These calculated values have been blurred a little, so none is exact

approximate HSE06 hybrid DFT predicts that Cl hopping between interstitial positions in bulk 2H-S<sub>2</sub>W [P6<sub>3</sub>/mmc, hexagonal] (q = -1) (remark: r2SCAN's barrier changed by -0.32 eV from the smaller supercell to the larger, so it may not be converged in the cell's size) has an energy barrier for migration within the (0 0 1) plane of 2.06 eV.
approximate HSE06 hybrid DFT predicts that an Al atom occupying a Si lattice site adjacent to a B atom occupying a Si lattice site in beta-N<sub>4</sub>Si<sub>3</sub> has a pairing energy for Al<sub>Si</sub><sup>×</sup> + B<sub>Si</sub><sup>×</sup> ⇌ (Al<sub>Si</sub>-B<sub>Si</sub>)<sup>×</sup> (isolated defects minus complex) of 0.83 eV.
approximate HSE06 hybrid DFT predicts that a S atom occupying an As lattice site adjacent to a Te atom occupying an As lattice site in CuAu-type As<sub>2</sub>GaIn (modeled as an ordered alloy) has a pairing energy for E<sub>F</sub> = E<sub>v</sub> + E<sub>g</sub>/2 (isolated defects minus complex) of -0.45 eV.
approximate HSE06 hybrid DFT gives a Cl atom occupying a Te lattice site adjacent to a vacancy on the Zn sublattice in cubic TeZn a pairing energy for Cl<sub>Te</sub><sup>•</sup> + V<sub>Zn</sub>′ ⇌ (Cl<sub>Te</sub>-V<sub>Zn</sub>)<sup>×</sup> (isolated defects minus complex) of 0.8 eV.
approximate HSE06 hybrid DFT predicts that Al on Si's site next to interstitial Si in diamond cubic Si [Fd-3m] (remark: Al_Si–Si_i(+1) has rearranged away from the named sites) has a pairing energy for neutral pair from neutral constituents (isolated defects minus complex) of 2.02 eV.
approximate HSE06 hybrid DFT gives a C atom occupying an O lattice site adjacent to a Si atom occupying a Hf lattice site in ferroelectric orthorhombic HfO<sub>2</sub> (remark: the host may rearrange around C_O(+4)) a pairing energy for C<sub>O</sub><sup>••••</sup> + Si<sub>Hf</sub><sup>×</sup> ⇌ (C<sub>O</sub>-Si<sub>Hf</sub>)<sup>••••</sup> (isolated defects minus complex) of 3.14 eV.
approximate HSE06 hybrid DFT predicts that P hopping between interstitial positions in tetragonal O<sub>3</sub>SrTi [I4/mcm, tetragonal] (q = +5) has a 3D migration barrier of 2.79 eV.
approximate HSE06 hybrid DFT predicts that a C atom occupying an As lattice site adjacent to a vacancy on the Ga sublattice in cubic AsGa (remark: C_As–v_Ga can rearrange into a lower defect; v_Ga can rearrange into a lower defect) has a pairing energy for C<sub>As</sub>′ + V<sub>Ga</sub>′′ ⇌ (C<sub>As</sub>-V<sub>Ga</sub>)′′′ (isolated defects minus complex) of -0.58 eV.
approximate HSE06 hybrid DFT predicts that a vacancy of O next to a vacancy of O in cubic Sc2O3 [Ia-3] has a pairing energy for V<sub>O</sub><sup>×</sup> + V<sub>O</sub><sup>•</sup> ⇌ (V<sub>O</sub>-V<sub>O</sub>)<sup>•</sup> (isolated defects minus complex) of 0.39 eV.
approximate HSE06 hybrid DFT predicts that a La atom occupying an Al lattice site adjacent to the O self-interstitial in alpha-Al<sub>2</sub>O<sub>3</sub> has a pairing energy for La<sub>Al</sub><sup>•</sup> + O<sub>i</sub><sup>•</sup> ⇌ (La<sub>Al</sub>-O<sub>i</sub>)<sup>••</sup> (isolated defects minus complex) of 0.31 eV.
approximate HSE06 hybrid DFT predicts that a Ga atom occupying a Si lattice site adjacent to a vacancy on the C sublattice in 4H-CSi [P6<sub>3</sub>mc, hexagonal] has a (1−/0) CTL above the VBM of 2.31 eV.
approximate HSE06 hybrid DFT gives a Be atom occupying an Al lattice site adjacent to a Be atom occupying an Al lattice site in wurtzite AlN (remark: the host may rearrange around Be_Al–Be_Al(+1)) a pairing energy for Be<sub>Al</sub><sup>×</sup> + Be<sub>Al</sub><sup>×</sup> + h⁺ ⇌ (Be<sub>Al</sub>-Be<sub>Al</sub>)<sup>•</sup> (isolated defects minus complex) of 1.28 eV.
approximate HSE06 hybrid DFT predicts that C on O's site next to F on O's site in HfZrO4 [Pc] (an ordered alloy) (remark: the host may rearrange around C_O–F_O(+5); the host may rearrange around C_O(+4)) has a pairing energy for E<sub>F</sub> = E<sub>v</sub> + E<sub>g</sub>/2 (isolated defects minus complex) of 0.14 eV.
approximate r2SCAN meta-GGA gives Co migration by the interstitial mechanism in WSe2 [P63/mmc] (bulk 2H, charge +1, unpaired electrons: 2) an energy barrier for migration within the (0 0 1) plane of 0.92 eV.
approximate r2SCAN meta-GGA predicts that Cr hopping between interstitial positions in α-quartz O<sub>2</sub>Si [P3<sub>2</sub>21, trigonal] (q = 0, unpaired electrons: 4) has a migration energy along [0 0 1] of 1.19 eV.
approximate HSE06 hybrid DFT gives a Cl atom occupying an O lattice site adjacent to a Ga atom occupying a Zr lattice site in monoclinic O<sub>2</sub>Zr (remark: the host may rearrange around Cl_O–Ga_Zr(+4)) a (0/4+) CTL above the VBM of 0.7 eV.
approximate HSE06 hybrid DFT gives an O atom occupying an As lattice site adjacent to an O atom occupying an As lattice site in zinc blende AlAs [F-43m, cubic] a pairing energy for O<sub>As</sub><sup>•</sup> + O<sub>As</sub><sup>•</sup> ⇌ (O<sub>As</sub>-O<sub>As</sub>)<sup>••</sup> (isolated defects minus complex) of 0.56 eV.
approximate HSE06 hybrid DFT predicts that a C atom occupying an O lattice site adjacent to a Cl atom occupying an O lattice site in monoclinic Ga<sub>2</sub>O<sub>3</sub> (remark: C_O–Cl_O(+5) may not be converged; the host may rearrange around C_O–Cl_O(+5)) has a pairing energy for C<sub>O</sub><sup>••••</sup> + Cl<sub>O</sub><sup>•</sup> ⇌ (C<sub>O</sub>-Cl<sub>O</sub>)<sup>•••••</sup> (isolated defects minus complex) of -0.89 eV.
approximate HSE06 hybrid DFT gives an Al atom occupying a Ti lattice site adjacent to a F atom occupying an O lattice site in rutile O<sub>2</sub>Ti [P4<sub>2</sub>/mnm, tetragonal] (remark: sensitive to the host's soft mode) a (0/1+) CTL above the VBM of 0.02 eV.
approximate r2SCAN meta-GGA predicts that Au hopping between interstitial positions in rhombohedral FOY [R-3m, rhombohedral] (q = -1) (remark: In r2SCAN a form with the displaced host atom further from the guest, or the host further rearranged, lies up to 0.4 eV below the lowest compact form) has an energy barrier for migration within the (0 0 1) plane of 0.53 eV.
approximate HSE06 hybrid DFT predicts that a N atom occupying an O lattice site adjacent to an Y atom occupying a Zr lattice site in O<sub>4</sub>SiZr [I4<sub>1</sub>/amd, tetragonal] has a pairing energy for N<sub>O</sub><sup>•</sup> + Y<sub>Zr</sub>′ ⇌ (N<sub>O</sub>-Y<sub>Zr</sub>)<sup>×</sup> (isolated defects minus complex) of 0.37 eV.
approximate HSE06 hybrid DFT predicts that a C atom occupying a Ga lattice site adjacent to interstitial F in hexagonal GaN (remark: C_Ga–F_i(+2) can rearrange into a lower defect; C_Ga–F_i can rearrange into a lower defect; F_i can rearrange into a lower defect) has a pairing energy for C<sub>Ga</sub><sup>•</sup> + F<sub>i</sub><sup>•</sup> ⇌ (C<sub>Ga</sub>-F<sub>i</sub>)<sup>••</sup> (isolated defects minus complex) of 1.2 eV.
approximate HSE06 hybrid DFT gives substitutional Bi adjacent to substitutional In in diamond-cubic Ge [Fd-3m, cubic] a pairing energy for Bi<sub>Ge</sub><sup>•</sup> + In<sub>Ge</sub>′ ⇌ (Bi<sub>Ge</sub>-In<sub>Ge</sub>)<sup>×</sup> (isolated defects minus complex) of 0.26 eV.
approximate HSE06 hybrid DFT gives a Li atom occupying a Mg lattice site adjacent to a vacancy on the Mg sublattice in rock salt MgO a (2−/1−) CTL above the VBM of 1.96 eV.